Surrogate-model predictions

## Al (110) [Fm3̄m]/RbAu (100) [Pm3̄m] stack
ML-estimated r2SCAN+rVV10 results
remark: this method failed a lab check: work of separation
work of interfacial separation: 1.54 J/m2

## P63/mmc Ti(10-10) on P-3m1 Sc2C(0001)
ML-estimated r2SCAN+rVV10 results
work of interfacial separation: 2.9 J/m2

## Pt (100) [Fm3̄m]/Mn₂Au (001) [I4/mmm] stack
ML-estimated r2SCAN+rVV10 results
work of interfacial separation: 4.84 J/m2

## C2/m NbTe2(10-1) on Fm-3m Cu(100)
ML-estimated r2SCAN+rVV10 results
work of interfacial separation: 1.2 J/m2